{"formula": "orthorhombic Ca₂IrSn₄", "sg": "No. 38", "xc": "ML-r²SCAN", "shear modulus [GPa]": 27.3}
{"formula": "monoclinic Ga₂O₃(100)/AuZn(111) interface", "xc": "ML-r²SCAN+rVV10", "remark": "this method failed a lab check", "work of separation [J/m²]": 0.87}
{"formula": "orthorhombic ordered MgTe₀.₅Se₀.₅", "sg": "No. 33", "case": "point defect V_Te, in the growth limit that most favours this defect", "xc": "ML-r²SCAN+rVV10 with HSE06 band edges", "remark": "further charges may be stable", "formation energy with Fermi level in mid gap [eV]": 1.79}
{"formula": "monoclinic Fr₃In₂As₄", "sg": "No. 15", "xc": "ML-r²SCAN+rVV10", "hole mass [m_e]": 1.40}
{"formula": "cubic BaRhSi", "sg": "No. 198", "xc": "ML-r²SCAN", "predicted band gap [eV]": 0.00}
{"formula": "BeGeN2", "sg": "Pna21", "case": "Be migration by the interstitial mechanism, charge: 2, path: the easiest", "xc": "ML-HSE06 on a learned potential's paths", "migration barrier [eV]": 0.95}
{"formula": "NaInSe₂(101̄4)/MgO(100) interface", "xc": "ML-r²SCAN+rVV10", "remark": "this method failed a lab check", "work of separation [J/m²]": 0.45}
{"formula": "orthorhombic perovskite-type CaZrO₃(001)/Ni(001) interface", "xc": "ML-r²SCAN+rVV10", "remark": "this method failed a lab check", "work of separation [J/m²]": 1.74}
{"formula": "BeAl2SiO6", "sg": "C2", "xc": "ML-HSE06", "predicted band gap [eV]": 7.33}
{"formula": "ScIn7O12", "sg": "R-3", "case": "Zr on Sc's site", "xc": "an ML model of the study of a defect (r²SCAN, against HSE06's band edges, with one trapped carrier's self-interaction removed)", "remark": "further charges may be stable", "defect's formation energy in mid-gap, under the growth that favours it [eV]": -1.51}
{"formula": "triclinic Mn₅Si₄O₁₄(101̄) surface", "sg": "No. 2", "case": "from the bulk band edges", "xc": "ML-HSE06", "ionization energy [eV]": 6.51}
{"formula": "tetragonal TbSF", "sg": "No. 129", "case": "point defect Zn_Tb, in the growth limit that most favours this defect", "xc": "ML-r²SCAN with HSE06 band edges", "remark": "further charges may be stable", "formation energy with Fermi level in mid gap [eV]": 1.79}
{"formula": "scheelite-type LiYF₄(112)/Ni(111) interface", "xc": "ML-r²SCAN+rVV10", "remark": "this method failed a lab check", "work of separation [J/m²]": 0.56}
{"formula": "Mg4Sc8ZnNi4Pd", "sg": "P-3m1", "xc": "ML-r²SCAN", "bulk modulus [GPa]": 79}
{"formula": "junction between Ba₀.₅Pb₀.₅Zr₀.₅Sn₀.₅O₃ and PbGe₀.₂₅Ti₀.₇₅O₃ (substrate: SrHfO₃(001))", "xc": "an ML model of a dielectric-dependent hybrid + spin-orbit coupling", "remark": "this method failed a lab check", "electron barrier from the first layer into the second [eV]": -1.45}
{"formula": "β-Al0.5In0.25Ga1.25O3/β-AlIn0.25Ga0.75O3 on β-Al0.5In0.5GaO3(010)", "xc": "an ML model of a dielectric-dependent hybrid + spin-orbit coupling", "remark": "this method failed a lab check", "hole barrier from the first layer into the second [eV]": 0.18}
{"formula": "BeZnCo2Ge4N8", "sg": "P-3m1", "case": "Ni on Co's site", "xc": "ML-HSE06", "remark": "further charges may be stable", "transition level above valence band (+1/0) [eV]": 0.37}
{"formula": "HgIn(101̄4)/BaZrO₃(100) interface, lattice match 2", "xc": "ML-r²SCAN+rVV10", "remark": "this method failed a lab check", "work of separation [J/m²]": 0.77}
{"formula": "orthorhombic La₅Ir₂In₄(010) surface", "sg": "No. 55", "xc": "ML-BEEF-vdW, on RPBE's structures", "adsorption energy of H by BEEF-vdW [eV]": -0.60}
{"formula": "hexagonal La₄Y₆Mg₆In₉Sn₁₀", "sg": "No. 187", "xc": "ML-r²SCAN", "shear modulus [GPa]": 34.5}
{"formula": "triclinic Ca₃GeNF₅", "sg": "No. 2", "xc": "ML-r²SCAN", "electronic permittivity": 3.09}
{"formula": "amorphous Mg₀.₂₉C₀.₅₂N₀.₁₉ (density 2.742 g/cm³)", "xc": "ML-r²SCAN", "remark": "a learned potential made the glass", "static dielectric constant": 12.2}
{"formula": "cubic SrLa₃I₃(100) surface", "sg": "No. 214", "xc": "ML-r²SCAN+rVV10", "work function [eV]": 2.70}
{"formula": "orthorhombic Sr₂PtCu(104) surface", "sg": "No. 38", "xc": "ML-r²SCAN", "surface energy [J/m2]": 0.63}